Properties predicted by machine learning for possibly hypothetical materials (not calculations)

- GeSi2O6 (C2/c), N on O's site: ML-r2SCAN with HSE06 band edges (remark: further charges may be stable) (0/-1) thermodynamic transition level above the valence band edge 3.5 eV
- C4H6N2O4S (P-1), S on C's site: ML-r2SCAN with HSE06 band edges (remark: further charges may be stable) (0/-1) thermodynamic transition level above the valence band edge 3.7 eV
- BaGeF6 (R-3m), Al on Ge's site: ML-HSE06 (remark: further charges may be stable) (0/-1) thermodynamic transition level above the valence band edge 1.5 eV
- rhombohedral Ga₂O₃ (R3̄c), substitutional manganese impurity at the gallium site: ML-r2SCAN with HSE06 band edges (remark: further charges may be stable) (0/-1) thermodynamic transition level above the valence band edge 3.6 eV
- triclinic AgInTe₅Zn₃ (P1), substitutional chromium impurity at the zinc site: ML-r2SCAN with HSE06 band edges (remark: further charges may be stable) (0/-1) thermodynamic transition level above the valence band edge 1.1 eV
- AgHfVO5 (C2/c), Gd on Ag's site: ML-HSE06 (remark: further charges may be stable; 4f levels left out) (0/-1) thermodynamic transition level above the valence band edge 3.2 eV
- tetragonal AsLaOZn (P4/nmm), substitutional nitrogen impurity at the arsenic site: ML-r2SCAN with HSE06 band edges (remark: further charges may be stable) (0/-1) thermodynamic transition level above the valence band edge 1.2 eV
- In2Sn2GeSe2S (P-1), S on In's site: ML-HSE06 (remark: further charges may be stable) (0/-1) thermodynamic transition level above the valence band edge 0.2 eV